Within ML-r2SCAN+rVV10, monoclinic NbCo$_{2}$S$_{3}$ [P2$_{1}$/m, no. 11] is found to have an RMS Fermi velocity of 1.82 ×10⁵ m/s. tetragonal ordered Lu$_{2}$Ge$_{0.5}$Si$_{0.5}$S [I-4m2, no. 119] was studied in ML-r2SCAN, where its RMS Fermi velocity equals 6.16 ×10⁵ m/s. Within ML-r2SCAN, Sr3Pd4B4 [Immm] is found to have an RMS Fermi velocity of 4.20 ×10⁵ m/s. Mg8MnAu2 [C2/m] was studied in ML-r2SCAN, where its RMS Fermi velocity equals 6.72 ×10⁵ m/s. Within ML-r2SCAN, Ta5Fe [C2/m] is found to have an RMS Fermi velocity of 4.57 ×10⁵ m/s. Within ML-r2SCAN+rVV10, orthorhombic Cs$_{2}$PtI$_{5}$ [Cmmm, no. 65] is found to have an RMS Fermi velocity of 8.8 ×10⁵ m/s. monoclinic Ba$_{3}$Ni$_{2}$Si$_{2}$ [C2/m, no. 12] was studied in ML-r2SCAN, where its RMS Fermi velocity equals 3.18 ×10⁵ m/s. orthorhombic La$_{2}$AuSi$_{3}$ [Fmmm, no. 69] was studied in ML-r2SCAN, where its RMS Fermi velocity equals 3.89 ×10⁵ m/s. ScTi4N4 [C2/m] was studied in ML-r2SCAN, where its RMS Fermi velocity equals 3.29 ×10⁵ m/s. tetragonal Sc$_{2}$Cu$_{3}$PdAl$_{4}$ [P-4m2, no. 115] was studied in ML-r2SCAN, where its RMS Fermi velocity equals 5.74 ×10⁵ m/s. tetragonal Zr$_{2}$Pd$_{2}$Bi [P4/mbm, no. 127] was studied in ML-r2SCAN, where its RMS Fermi velocity equals 4.50 ×10⁵ m/s. triclinic Ti$_{8}$Nb$_{9}$CrSn$_{6}$Bi [P1, no. 1] was studied in ML-r2SCAN, where its RMS Fermi velocity equals 1.81 ×10⁵ m/s.